Surrogate-model predictions

1. InGaZnO4 (P2/m), W on In's site next to Y on Zn's site, an ordered alloy: estimated HSE binding energy for neutral defects (positive = bound) -0.16 eV
2. 3C-carborundum, interstitial Ti (Ti$_\text{i}$) diffusion, charge state +2: ML-predicted r²SCAN migration barrier 2.58 eV
3. rock salt magnesia, vacancy-vacancy pair (Vac$_\text{Mg}$–Vac$_\text{Mg}$): ML-predicted HSE (remark: shallow levels aren't counted) ε(-4/-3) − E$_v$ 2.49 eV
4. diamond cubic elemental silicon, Fe-N pair (Fe$_\text{i}$–N$_\text{i}$): estimated HSE binding energy for (Fe$_\text{i}$-N$_\text{i}$)$^{+1}$ from Fe$_\text{i}^{+1}$ + N$_\text{i}^{0}$ (positive = bound) 1.27 eV
5. zinc blende indium(III) phosphide, Ba-Si pair (Ba$_\text{In}$–Si$_\text{In}$): surrogate HSE binding energy for (Ba$_\text{In}$-Si$_\text{In}$)$^{+1}$ from Ba$_\text{In}^{0}$ + Si$_\text{In}^{+1}$ (positive = bound) 0.51 eV
6. α-quartz germanium oxide (P3$_1$21), Ta-Y pair (Ta$_\text{Ge}$–Y$_\text{Ge}$): estimated HSE binding energy for (Ta$_\text{Ge}$-Y$_\text{Ge}$)$^{+2}$ from Ta$_\text{Ge}^{+1}$ + Y$_\text{Ge}^{+1}$ (positive = bound) 0.16 eV
7. cubic yttrium(III) oxide (Ia-3), H-Mn pair (H$_\text{i}$–Mn$_\text{i}$): estimated HSE binding energy for neutral defects (positive = bound) 2.63 eV
8. bixbyite In2O3 (Ia-3), Si on In's site next to interstitial Co: estimated HSE binding energy for (Si$_\text{In}$-Co$_\text{i}$)$^{+4}$ from Si$_\text{In}^{+1}$ + Co$_\text{i}^{+3}$ (positive = bound) -0.09 eV
9. ZB gallium(III) arsenide, I-F pair (I$_\text{As}$–F$_\text{i}$): ML-predicted HSE binding energy for neutral defects (positive = bound) 1.95 eV
10. sinoite (disilicon dinitride oxide), P-Ti pair (P$_\text{Si}$–Ti$_\text{Si}$): ML-predicted HSE binding energy for (P$_\text{Si}$-Ti$_\text{Si}$)$^{-3}$ from P$_\text{Si}^{-1}$ + Ti$_\text{Si}^{-2}$ (positive = bound) -0.21 eV
11. monoclinic zirconium oxide, interstitial Co (Co$_\text{i}$) diffusion, charge state +1: ML-predicted HSE migration barrier 2.82 eV
12. wurtzite AlN (P63mc), Ca on Al's site next to Nb on Al's site: ML-predicted HSE (remark: shallow levels aren't counted) ε(0/+1) − E$_v$ 3.54 eV
13. alpha-quartz silicon dioxide, Li-Si pair (Li$_\text{i}$–Si$_\text{i}$): ML-predicted HSE (remark: shallow levels aren't counted) ε(0/+1) − E$_v$ 4.87 eV
14. fluorite-type nickel disilicide, migration of the Be$_\text{Si}$–Vac$_\text{Si}$ pair: ML-predicted r²SCAN migration barrier 1.55 eV
15. zinc blende gallium(III) phosphide, interstitial W (W$_\text{i}$) diffusion, charge state +6: estimated r²SCAN migration barrier 2.62 eV
16. beta-gallia, Lu-S pair (Lu$_\text{Ga}$–S$_\text{O}$): ML-predicted HSE (remark: shallow levels aren't counted) ε(+4/+5) − E$_v$ 0.46 eV
17. ordered Hf$_{0.5}$Zr$_{0.5}$O$_2$ (Pc), Ag-Mg pair (Ag$_\text{Zr}$–Mg$_\text{Zr}$), ordered alloy: ML-HSE (remark: shallow levels aren't counted) E$_c$ − ε(-3/-2) 4.01 eV
18. cuprite dicopper oxide, interstitial W (W$_\text{i}$) diffusion, charge state +2: ML-predicted r²SCAN migration barrier 0.91 eV
19. BeO (P63mc), Pd migration by the interstitial mechanism, wurtzite, charge +2: ML-estimated HSE migration barrier 1.57 eV
20. zinc blende ZnTe, migration of the Ti$_\text{Zn}$–Vac$_\text{Zn}$ pair, charge state -3: surrogate r²SCAN migration barrier 1.47 eV
21. zinc-blende CdTe (F-43m), Ag on Cd's site next to Mo on Cd's site: ML-predicted HSE binding energy for (Ag$_\text{Cd}$-Mo$_\text{Cd}$)$^{-1}$ from Ag$_\text{Cd}^{-1}$ + Mo$_\text{Cd}^{0}$ (positive = bound) 0.03 eV
22. zincite (zinc(II) oxide), C-Cr pair (C$_\text{O}$–Cr$_\text{i}$): estimated HSE binding energy for (C$_\text{O}$-Cr$_\text{i}$)$^{+2}$ from C$_\text{O}^{0}$ + Cr$_\text{i}^{+2}$ (positive = bound) 1.8 eV
23. anatase (titania), In-Na pair (In$_\text{Ti}$–Na$_\text{i}$): ML-estimated HSE binding energy for (In$_\text{Ti}$-Na$_\text{i}$)$^{+2}$ from In$_\text{Ti}^{+1}$ + Na$_\text{i}^{+1}$ (positive = bound) 0.06 eV
24. β-trisilicon tetranitride, In-vacancy pair (In$_\text{Si}$–Vac$_\text{N}$): ML-predicted HSE binding energy for Fermi energy at mid-gap (positive = bound) 2.32 eV
25. alpha-aluminium oxide, N-Mn pair (N$_\text{O}$–Mn$_\text{i}$): estimated HSE (remark: shallow levels aren't counted) ε(+2/+3) − E$_v$ 1.43 eV
26. monoclinic hafnium dioxide, C-Ca pair (C$_\text{Hf}$–Ca$_\text{Hf}$): ML-HSE binding energy for Fermi energy at the conduction band edge (positive = bound) -1.1 eV
27. wurtzite gallium(III) nitride, Li-Sn pair (Li$_\text{Ga}$–Sn$_\text{Ga}$): ML-predicted HSE binding energy for (Li$_\text{Ga}$-Sn$_\text{Ga}$)$^{-1}$ from Li$_\text{Ga}^{-2}$ + Sn$_\text{Ga}^{+1}$ (positive = bound) 1.01 eV
28. carbon (Fd-3m), complex of Sn on a lattice site and vanadium on a lattice site: ML-HSE binding energy for (Sn$_\text{C}$-vanadium$_\text{C}$)$^{+2}$ from Sn$_\text{C}^{0}$ + vanadium$_\text{C}^{+1}$ + h⁺ (positive = bound) 0.29 eV
29. CaF2 (Fm-3m), As on Ca's site next to As on F's site: estimated HSE binding energy for (As$_\text{Ca}$-As$_\text{F}$)$^{-1}$ from As$_\text{Ca}^{0}$ + As$_\text{F}^{-1}$ (positive = bound) 3.7 eV
30. cubic Sc2O3 (Ia-3), La on Sc's site next to N on O's site: surrogate HSE binding energy for (La$_\text{Sc}$-N$_\text{O}$)$^{+4}$ from La$_\text{Sc}^{0}$ + N$_\text{O}^{+4}$ (positive = bound) 0.22 eV
31. zinc blende ZnS, migration of the N$_\text{S}$–Vac$_\text{S}$ pair, charge state +1: ML-predicted HSE migration barrier 2.09 eV
32. SnO (P4/nmm), Cr migration by the interstitial mechanism, tetragonal, charge +1: ML-predicted HSE migration barrier 0.63 eV